# Machine-learning estimates for materials that may not exist

With ML-r²SCAN+U+rVV10, we obtain for Tl3UBr6 (thallium uranium bromide) (P21/c, no. 14) an E_f of -1.28 eV atom⁻¹.
Calculations on Y2MnNi3Ge4 (yttrium manganese nickel germanide) (Pm, no. 6) with ML-DFT-r2SCAN yield an E_f of -0.66 eV atom⁻¹.